Surrogate-model predictions

At the ML-HSE06 level, the Na_C-Te_Si complex in 4H-SiC (P63mc) shows a binding energy evaluated at mid-gap of 2.7 eV.